Neural-network predictions for possibly hypothetical materials (not simulated directly)

When Si-P-La-Ca-O glass (cation ratio Si:P:La:Ca = 60:23:10:7) is calculated with ML-r²SCAN+rVV10 (remark: a learned potential made the glass), the formation energy is -2.94 eV per atom.